Estimates, from a fitted model

# ML-estimated fundamental band gap [eV]; ML-estimated bulk modulus [GPa]
YLiGeS4, 3.0 46.0
BeSiP2, 2.0 105
SrTlAsS4, 2.2 27.5
PdNi2Ti2Sm2O11, 1.8 172
Tl0.6K0.4Br, 3.3 15.4
LiSnSbSe3, 1.1 31.1
Ca2V4Mn3O18, 1.5 71
Rb2Re3P2PbO14, 1.9 55
MoSm2Se2O10 (Pnma, #62), 3.4 76
Zn11BrN7, 1.9 124
Sn0.95In0.04Ga0.04Te0.98S0.02, 0.32 35.7
Ca3.52Lu0.48Bi3, 0.33 41.0
EuSiAgS4, 1.9 49.0
FeCN, 1.4 150
ZnSnRb2Se4, 2.2 19.8
Cu2La2Se2O3, 1.6 82
In0.53Ga0.37Al0.1P, 2.0 77
Pb2Pr3O3F11, 3.6 79
Al2SrH2O5, 6.2 78
In0.4Cr1.6CuS3.5, 1.1 91
Pb2Ti3.96Ge0.04O9F2, 3.0 115
Bi4Pd0.85Cu0.15Se4O12, 2.1 48.0
Cu6Zr5O16, 2.5 128
TiMnTeF, 1.0 60